Machine-learning estimates for possibly hypothetical materials (not first-principles results).

Task: estimate the ML-DFT-r2SCAN result for the (010) face of indium iridium oxide (In2IrO5) (Pc, no. 7).
Answer: γ_surf 1.40 J m⁻²

Task: estimate the ML-DFT-r2SCAN result for the (001) face of manganese aluminum silicide (MnAlSi) (Pnma, no. 62).
Answer: γ_surf 2.07 J m⁻²

Q: What does ML-DFT-r2SCAN give for the (100) face of Sr2Ge5N8 (Cc, no. 9)?
A: The γ_surf is 1.52 J m⁻².

Task: estimate the ML-r2SCAN+rVV10 result for the (011) face of lithium calcium antimonide (LiCaSb) (Pnma, no. 62).
Answer: γ_surf 0.84 J m⁻²